HfGeSi (114) surface in I4_1/amd by ML-DFT (r2SCAN) => E_vac − E_F 4.32 eV
Cd0.1875Mg0.8125Te/Hg0.125Cd0.875S0.125Te0.875 on Hg0.3125Mg0.6875Te(001) by ML-HSE06 + SOC (remark: this method failed a lab check) => barrier height for electrons going from Cd0.1875Mg0.8125Te to Hg0.125Cd0.875S0.125Te0.875 -1.11 eV
Yb3Ge5 on AlGaSb2(110) by ML-DFT (r2SCAN) => interface energy 0.29 J/m^2
germanium(II) oxide (GeO) in C2/m, (O_Ge + Ge_O) defect complex, charge: 0 by ML-r²SCAN+rVV10 => close anti-site pair energy 4.34 eV
Na2HgSiS4 in I-42m, (001) surface, from the bulk band edges by ML-hybrid DFT (HSE06) => VBM depth below vacuum 4.97 eV
Al (001)/SrHfO3 (001) (orthorhombic perovskite type) interface by ML-r²SCAN+rVV10 with HSE06 band edges => Schottky barrier Φ_n 1.30 eV
amorphous B0.35Al0.35Si0.21Zr0.09Ox by ML-r²SCAN+rVV10 (remark: a learned potential made the glass) => tensile modulus 75 GPa
Sr15OsS16 in Cmcm by ML-DFT (r2SCAN) => estimated electronic band gap 1.15 eV
Au3In/Ge (111) interface by ML-r²SCAN with HSE06 band edges (remark: this method failed a lab check) => Schottky barrier Φ_n 0.71 eV
Co6B in Pmmn by ML-DFT (r2SCAN) => estimated electronic band gap 0.00 eV
ZnF2 (101) deposited on KTbS2 (10-14) by ML-r²SCAN+rVV10 (remark: this method failed a lab check) => work of separation per unit area 0.89 J/m^2
CaY2Mg3 in P4/mmm by ML-DFT (r2SCAN) => plasma frequency 3.34 eV
Mg2Au/CdSe (000-1) interface by ML-DFT (r2SCAN) => interface energy -0.38 J/m^2
V3Pt/Si (110) interface by ML-DFT (r2SCAN) => interface energy 0.44 J/m^2
Ba2Ca4Al12Si9Pd3 in P-3m1 by ML-DFT (r2SCAN) => bulk modulus B_0 73 GPa
thorium (Th) in R-3m by ML-DFT (r2SCAN) => estimated electronic band gap 0.00 eV